Estimated by a model fitted to DFT

MoSe2(0001)/CrN(100) | surrogate r2SCAN+rVV10 | work of separation: 0.72 J/m²